strontium vanadium oxide (Sr4V2O9) in P-3c1 by ML-r2SCAN -> CB1–CB2 separation 0.01 eV
Rb8K3CsGe8Br28 in C2/m by ML-r2SCAN+rVV10 shifted to the HSE06 gap -> long-wavelength refractive-index anisotropy 0.040
CaCrBi2 in P4/nmm by ML-r2SCAN+rVV10 -> optical reflectivity R at 550 nm 40.5 %
NiS2O6F2 in P-3 by ML-r2SCAN+U shifted to the HSE06 gap -> refractive index for 589 nm light polarised parallel to the c-axis 1.54
calcium lanthanum sulfide in I-42d by ML-r2SCAN and r2SCAN+rVV10 -> α_e 25.2 Å³ per formula unit
Ag2PdF4 in P21/c by ML-r2SCAN -> universal anisotropy index A^U 2.14
intermetallic YTa2ZnBi2 in P-3m1 by ML-r2SCAN -> Im ε_inter at ħω = 0.5 eV 30.7
K2Pt(OH)6 in P-3 by ML-HSE06 -> refraction index 1.69
non-crystalline In2O3-SnO2-ZnO (molar ratio 48.1:31.1:20.7) by ML-r2SCAN+rVV10 (remark: a learned potential made the glass) -> average number of nearest neighbors per cation 5.52
praseodymium phosphate in P3_121, calculated at 300 K by ML-r2SCAN -> volumetric heat capacity at constant volume 2.06 MJ/(m³ K)
intermetallic CuZn6Ga in P4/mmm by ML-r2SCAN -> root-mean-square Fermi velocity 13.3 ×10⁵ m/s
ordered In0.875Al0.125P in F-43m, gallium replacing indium (Ga_In) by ML-r2SCAN+rVV10 with HSE06 band edges (remark: further charges may be stable) -> donor ionization energy (0/+) 1.95 eV
lanthanum tetraboride in I4/mmm by ML-r2SCAN+rVV10 -> cohesive energy (E_coh) 6.55 eV atom⁻¹
sodium lithium aluminum hydride (NaLi2AlH6) in R3 by ML-r2SCAN shifted to the HSE06 gap -> ideal solar conversion efficiency of a 0.5 micron thick PV cell without phonon-assisted absorption 0.0 %
intermetallic Mg2Li5 in C2/m by ML-r2SCAN -> L* 94.1
barium aluminum oxide (Ba2Al2O5) in Ima2 by ML-r2SCAN -> electron polaron coupling constant α 2.51
Co3La14Li3Sr2N13 in C2 by ML-r2SCAN -> ν 0.272
Ga2Zn3CdAg2S8 in P1, strontium replacing silver (Sr_Ag), in the growth limit that most favours this defect by ML-r2SCAN with HSE06 band edges (remark: further charges may be stable) -> charge-state -1 formation energy (E_F at the VB maximum) 5.75 eV
intermetallic Pd2Ni in I4/mmm by ML-r2SCAN -> real part of the dielectric function at 633 nm -15.9
Na2B(CO3)(PO4) in P21/m by ML-r2SCAN -> predicted E_g^dir 5.96 eV
rubidium chromium oxide (Rb2Cr4O7) in P2_1/m by ML-r2SCAN -> amorphous limit of the lattice thermal conductivity 1.40 W/mK
CdIn2SiSe4 in Pmn2_1 by ML-r2SCAN -> r2SCAN-calculated gap in the absence of spin-orbit effects 0.91 eV
cadmium aluminum telluride (CdAl2Te4) in I-4, interstitial tellurium (Te_i) by ML-HSE06 (remark: further charges may be stable) -> (-/0) level's depth below the conduction band minimum 0.68 eV
potassium copper cobalt fluoride (KCuCoF6) in Pnma by ML-r2SCAN+U -> largest sphere-integrated spin magnetic moment 2.97 Bohr magnetons